monoclinic Ta₅C₂ in C2/c by ML-r2SCAN → mean interband ε2 from 800 to 2500 nm 39.1
orthorhombic Rb₂Zn₆Ga₁₄Ag₃Pt₉ in Amm2 by ML-r2SCAN → mean interband ε2 from 800 to 2500 nm 39.1
Zr7ScCu28Ge16Pd4 in C2 by ML-r2SCAN → mean interband ε2 from 800 to 2500 nm 42.0
tetragonal BaSc₂Bi₂ in P4/nmm by ML-r2SCAN → mean interband ε2 from 800 to 2500 nm 8.3
Mn2Au8Rh3Ga in C222 by ML-r2SCAN → mean interband ε2 from 800 to 2500 nm 42.0
orthorhombic Nb₃AuC in Cmcm by ML-r2SCAN → mean interband ε2 from 800 to 2500 nm 43.4
Y8Si3AsS4 in P-3m1 by ML-r2SCAN → mean interband ε2 from 800 to 2500 nm 9.5
rhombohedral Ga₂V₃Mn in R3̄m by ML-r2SCAN → mean interband ε2 from 800 to 2500 nm 34.4
trigonal Ga₈Co₁₂Ni₁₇Pd₃ in P3m1 by ML-r2SCAN → mean interband ε2 from 800 to 2500 nm 38.6
HfIrPd2 in P4/mmm by ML-r2SCAN → mean interband ε2 from 800 to 2500 nm 22.1
orthorhombic La₃Tb₃Ga₂Co₆ in Cmmm by ML-r2SCAN → mean interband ε2 from 800 to 2500 nm 38.2
monoclinic Zr₃Au₂In₂ in C2/m by ML-r2SCAN → mean interband ε2 from 800 to 2500 nm 35.3
rhombohedral InMo₂N₃ in R3̄m by ML-r2SCAN → mean interband ε2 from 800 to 2500 nm 18.3
hexagonal LuMgSn in P6̄2m by ML-r2SCAN → mean interband ε2 from 800 to 2500 nm 23.4
tetragonal ordered Hf₀.₈Zr₀.₂Rh in P4/mmm by ML-r2SCAN → mean interband ε2 from 800 to 2500 nm 26.4
ErCo4Li in F-43m by ML-r2SCAN → mean interband ε2 from 800 to 2500 nm 49.0